Machine-learning estimates, not calculations

Q: What does ML-r2SCAN+rVV10 give for MAX-phase Ti₂AlN(0001) on a rhombohedral RbHoS₂(0001) substrate (remark: this method failed a lab check: work of separation)?
A: The work per unit area to separate the interface into two free surfaces is 0.36 J/m2.

Task: estimate the ML-r2SCAN+rVV10 result for R-3m RbDyO2(10-14) on F-43m TiPtGe(110).
Answer: work per unit area to separate the interface into two free surfaces 1.51 J/m2